Machine-learning estimates (not calculations)

compound & symmetry & case & theory & remark & result \\
\hline
RbPrSe$_{2}$(10$\bar{1}$4)/hexagonal MoTe$_{2}$(0001) & - & - & ML-r2SCAN+rVV10 & this method failed a lab check & work of separation W$_{sep}$ 0.33 J/m^2 \\
lithium scandium telluride LiScTe$_{2}$ & #164 & T/K = 300 & ML-r2SCAN+rVV10 & - & lattice thermal conductivity without isotope scattering 3.21 W/(m K) \\
TlInS$_{2}$(0001)/Rb$_{2}$S(110) stack & - & - & ML-r2SCAN+rVV10 with HSE06 band edges & - & valence band offset (film relative to the substrate) 0.59 eV \\
ZrO$_{2}$–crystalline Mo$_{3}$ScC$_{4}$ interface & - & - & ML-r2SCAN & a learned potential made the glass; this method failed a lab check & gate electrode EWF 3.85 eV \\
MgIn2Cl4 & Pbam & (010) surface, from the bulk band edges & ML-HSE06 & - & IP 5.40 eV \\
Ga in the W matrix (T = 600 K) & - & - & ML-r2SCAN & - & ΔG$_{seg}$ at grain boundaries -1.00 eV \\
hafnium tin oxide Hf$_{3}$SnO$_{8}$ & #2 & (0 1 3) facet & ML-r2SCAN+rVV10 & - & IP 6.87 eV \\
AgClO₄·H₂O & Pbca & - & ML-HSE06 & - & predicted E$_{g}$ 4.95 eV \\
RbNaCo4Ni10 & P4/mmm & - & ML-PBEsol & - & predicted E$_{g}$ 0.00 eV \\
Ta2Fe3 & P4/nmm & (001) surface & ML-r2SCAN & - & work function Φ 4.07 eV \\
a-P$_{0.57}$La$_{0.23}$Y$_{0.2}$O$_{x}$N$_{y}$ (N/(N+O) = 0.24) & - & - & ML-r2SCAN+rVV10 & a learned potential made the glass & Young's modulus 83 GPa \\
BaSiF$_{6}$(11$\bar{2}$0)/cubic CdS(100) stack & - & - & ML-r2SCAN+rVV10 with HSE06 band edges & - & valence band offset (film relative to the substrate) -4.40 eV \\
lanthanum yttrium nickel antimonide La$_{7}$Y$_{3}$Ni$_{4}$Sb$_{5}$ & #166 & - & ML-PBEsol & - & enthalpy of formation -0.80 eV per atom \\
PdRh$_{2}$Cu$_{3}$Ca$_{12}$Au$_{18}$ & #164 & - & ML-r2SCAN & - & enthalpy of formation -0.65 eV per atom \\
Ni-Au compound Ni$_{2}$Au & #213 & neutral Ni vacancy, Ni-rich limit & ML-r2SCAN & - & E$_{form}$ 0.69 eV \\
RhGa on AlGaN2(000-1) & - & - & ML-r2SCAN & - & interface energy 2.24 J/m^2 \\
Ca-Ag-Al compound CaAg$_{4}$Al$_{4}$ & #87 & - & ML-r2SCAN & - & plasma frequency 3.51 eV \\
a-Ge$_{0.43}$Nb$_{0.26}$Te$_{0.18}$Ti$_{0.13}$O$_{2.13}$ & - & - & ML-r2SCAN+rVV10 & a learned potential made the glass & Young's modulus 61 GPa \\
nickel oxide Ni$_{3}$O$_{2}$ & #155 & - & ML-r2SCAN & - & plasma frequency 2.03 eV \\
KPrP$_{4}$O$_{12}$(1 0 0) surface & #4 & - & ML-r2SCAN & 4f levels left out & IP 7.20 eV \\
La (lanthanum metal) & #194 & single gold impurity atom & ML-r2SCAN & - & E$_{sol}$ relative to the pure solute element -1.01 eV \\
a-Al$_{0.6}$La$_{0.23}$Si$_{0.17}$O$_{1.585}$ & - & - & ML-HSE06 & a learned potential made the glass & predicted energy gap including band tails 5.45 eV \\
Ni-Co compound NiCo$_{3}$ & #194 & single Co ↔ Ni site swap, charge: 0 & ML-r2SCAN & - & close anti-site pair energy 0.13 eV \\
Li$_{2}$ScGe$_{7}$Rh$_{5}$ & #11 & - & ML-r2SCAN & - & enthalpy of formation -0.59 eV per atom \\